Ag2HgSnTe2S2 (C2, no. 5); ML-DFT-r2SCAN; shear modulus μ: 13 GPa
C8H12ClNO6(010) surface (P-1, no. 2); an ML model of the study of adsorption in HSE06 (starting from r2SCAN's structures); HSE06 adsorption energy of OH: 1.8 eV
GaI3Cl6(010) surface (C2/c, no. 15); ML-r2SCAN+rVV10; surface formation energy: 0.1 J m-2
single-layer HfSe2 on an IrTe2 electrode; ML-r2SCAN+rVV10 with HSE06 band edges (remark: this method failed a lab check); n-SBH: 0.3 eV
amorphous SiO2/HfO2 with an oxide layer of 75% Sr and 25% Ti; ML-DFT-r2SCAN (remark: a learned potential made the glass; this method failed a lab check; the HfO2 is largely crystalline); V_t shift: -0.92 V
NbSe2Br2 (C2/m); ML-r2SCAN+rVV10; effective mass of electrons: 1.1 m_e
Se3Sn4Ge2(001) surface (C2/m, no. 12); ML-DFT-r2SCAN; surface formation energy: 0.2 J m-2
NaLiTiF6 (R-3), F on Ti's site; ML-r2SCAN with HSE06 band edges (remark: further charges may be stable); (+1/0) CTL above the VBM: 2.1 eV
LaIn13N14 (P3, no. 143); ML-DD-RSH-CAM; predicted bandgap: 0.9 eV
amorphous Ge22Se31Te47; ML-r2SCAN with HSE06's shift (remark: a learned potential made the glass; this method failed a lab check); predicted band gap energy by the Tauc method: 0.9 eV
Im-3m Na(110) on P-4m2 InGaSb2(100) [zincblende (110)]; ML-r2SCAN+rVV10 with HSE06 band edges (remark: this method failed a lab check); n-SBH: -0.1 eV
HfTe2 (P-3m1), neutral Hf vacancy, Hf-rich; ML-r2SCAN+rVV10; defect formation enthalpy ΔH_f: 4.7 eV